Properties predicted by machine learning for materials that may not exist (not first-principles results)

At the ML-r2SCAN with hybrid band edges level, a-Sc₀.₇Al₀.₃O₁.₅ on a 3C-SiC substrate (remark: a learned potential made the glass; this method failed a lab check) shows a conduction band offset (CBO, barrier for electrons) of 2.7 eV.
At the ML-r2SCAN+U level, S₄OF₇ (Cm, monoclinic) shows an estimated electronic band gap of 1.8 eV.
At the ML-r2SCAN+rVV10 level, melt-quenched amorphous TiO₂–TeO₂–HfO₂ (75 mol% TiO₂, 18 mol% TeO₂, 7 mol% HfO₂) (remark: a learned potential made the glass) shows a volumetric mass density of 4.7 g/cm^3.
At the ML-r2SCAN+rVV10 level, cubic LiF (100) on cubic Cu₃Au (100) (remark: this method failed a lab check) shows a work of separation per unit area of 0.6 J/m^2.